Crystal; Space group; System; Functional; Result
monoclinic Ba2ZnIn2; No. 12; -; ML-r2SCAN; 33 component of the elastic stiffness tensor in Voigt notation 49 GPa
monoclinic Sc2Ge2O7(31-3) surface; No. 12; from the bulk band edges; ML-r2SCAN; EA 2.87 eV
K2CaThS4; P2/m; -; ML-r2SCAN + SOC; CB spin splitting 0.0 meV
cubic Ir10GeB3; No. 225; -; ML-r2SCAN; electron spin polarisation at εF -2 %
tetragonal ZnSiAs2; No. 112; -; ML-r2SCAN+rVV10 shifted to the HSE06 gap; α_direct at λ = 589 nm 3.0 per μm
orthorhombic CsVO2(WO4); No. 57; -; ML-r2SCAN; tensile modulus 66 GPa
triclinic Cd7SiSe15S; No. 2; -; ML-r2SCAN+rVV10; estimated V(dE_g/dV) -0.50 eV
trigonal Fe2ScMoO6; No. 147; -; ML-r2SCAN+U shifted to the HSE06 gap; estimated energy difference ΔE (absorption onset minus band gap) 0.146 eV